Surrogate-model predictions

Q: What does ML-HSE06 give for the Se_O-W_Hf pair in monoclinic HfO2?
A: The complex binding energy, Se_O(+6) + W_Hf(+2) → Se_O–W_Hf(+8) is -2.07 eV.